Estimates for ideal, clean interfaces

surrogate r2SCAN+rVV10 predicts that trigonal Ti6O(0001)/hexagonal Ti2AlC(0001) has an interface separation energy of 4.5 J/m2. surrogate r2SCAN+rVV10 predicts that cubic LiTl(110)/trigonal SiO2(10-10) (remark: this method failed a lab check: work of separation) has an interface separation energy of 2.4 J/m2.